| Crystal | Symmetry | Case | Method | Remark | Result |
|---|---|---|---|---|---|
| LaBiSe3 | R-3 | - | ML-r2SCAN+rVV10 | - | effective mass of electrons 0.74 m_0 |
| Zn₇Cu₂Mg₃ | No. 166 | - | ML-r2SCAN | - | free-carrier plasma frequency 5.93 eV |
| TiCrCuO₄ | No. 10 | - | ML-HSE06 | - | formation energy per atom -2.30 eV atom⁻¹ |
| Ge₀.₁₃As₀.₅₉Te₀.₂₂Se₀.₀₆ glass | - | - | ML-r2SCAN+D3 | a learned potential made the glass | estimated band gap excluding tail states 1.19 eV |
| Fm-3m Au(111) on Pnma BiF3(010) | - | - | ML-r2SCAN+rVV10 with HSE06 band edges | this method failed a lab check | electron injection barrier 1.67 eV |
| GdBiS3 | R3c | - | ML-r2SCAN and HSE06 | - | static relative permittivity 30.9 |
| VNb8 | R-3 | (0001) surface | ML-r2SCAN | - | workfunction 3.75 eV |
| Pt₃Hf | No. 25 | - | ML-PBEsol with spin–orbit coupling | - | electron-phonon resistivity at 300 K 21.1 μΩ cm |